Surrogate-model predictions

Formula; Method; Remark; Work of separation [J m⁻²]
Pm-3m YPd3(110) on Pm-3m KMgF3(100); ML-predicted r2SCAN+rVV10; this method failed a lab check: work of separation; 1
I4/mmm VNi3(112) on Cmcm ZrSi2(010); ML-predicted r2SCAN+rVV10; -; 4.9
I41/amd Sn(110) on Pm-3m HoTl(110); ML-predicted r2SCAN+rVV10; -; 1.7
orthorhombic nickel diantimonide (110)/cubic lead(100); ML-predicted r2SCAN+rVV10; -; 1.2